Fe₄₄Co₂₄B₁₉P₁₃ amorphous alloy (at.%)
functional: ML-r2SCAN
remark: a learned potential made the glass; the modulus is about 15% above a fully relaxed glass's
Young's modulus: 175 GPa

a-C₅₅Si₄₅ (2.050 g/cm3)
functional: ML-r2SCAN+rVV10
remark: a learned potential made the glass
Young's modulus: 147 GPa

a-Bi₂O₃–SrO (37 mol% Bi₂O₃, 63 mol% SrO)
functional: ML-r2SCAN+rVV10
remark: a learned potential made the glass
Young's modulus: 39.6 GPa

amorphous Ge24Ta76
functional: ML-r2SCAN+rVV10
remark: a learned potential made the glass
Young's modulus: 160 GPa

a-Sn₁₁As₄₉Te₄₀ (at.%)
functional: ML-r2SCAN+rVV10
remark: a learned potential made the glass
Young's modulus: 23.6 GPa

amorphous Fe53La47 oxynitride with 64% N
functional: ML-r2SCAN+rVV10
remark: a learned potential made the glass
Young's modulus: 86 GPa

a-In₂O₃–MgO–Ga₂O₃–GeO₂ (26.4 mol% In₂O₃, 43.1 mol% MgO, 12.5 mol% Ga₂O₃, 18.1 mol% GeO₂)
functional: ML-r2SCAN+rVV10
remark: a learned potential made the glass
Young's modulus: 110 GPa

a-Ta₂₇As₈Te₃₁Se₃₄ (at.%)
functional: ML-r2SCAN+rVV10
remark: a learned potential made the glass
Young's modulus: 32.4 GPa